Surrogate-model predictions

zinc blende GaAs, vacancy–fluorine complex (V_As–F_i) | estimated HSE06 (remark: shallow levels aren't counted) | charge-state transition level (-2/0) referenced to the VBM: 1.17 eV
wurtzite ZnO in P63mc, C on Zn's site next to La on Zn's site | surrogate HSE06 (remark: shallow levels aren't counted) | charge-state transition level (+1/+3) referenced to the VBM: 1.7 eV
monoclinic ZrO2, indium–niobium complex (In_Zr–Nb_Zr) | ML-estimated HSE06 (remark: shallow levels aren't counted) | charge-state transition level (0/+1) referenced to the VBM: 0.41 eV
β-Si3N4, vacancy–oxygen complex (V_N–O_i) | ML-estimated HSE06 (remark: shallow levels aren't counted) | charge-state transition level (-1/+1) referenced to the VBM: 1.88 eV
beta-Ga2O3 in C2/m, carbon–nitrogen complex (C_O–N_i) | ML-HSE06 (remark: shallow levels aren't counted) | charge-state transition level (+1/+3) referenced to the VBM: 2.57 eV
monoclinic HfO2 in P2_1/c, indium–lanthanum complex (In_Hf–La_Hf) | surrogate HSE06 (remark: shallow levels aren't counted) | charge-state transition level (-2/0) referenced to the VBM: 1.31 eV
2H-MoS2 in P6_3/mmc, phosphorus–yttrium complex (P_S–Y_Mo) | estimated HSE06 (remark: shallow levels aren't counted) | charge-state transition level (-3/-2) referenced to the VBM: 1.13 eV
2H-WSe2, copper–silicon complex (Cu_W–Si_W) | surrogate HSE06 (remark: shallow levels aren't counted) | charge-state transition level (-2/-1) referenced to the VBM: 0.73 eV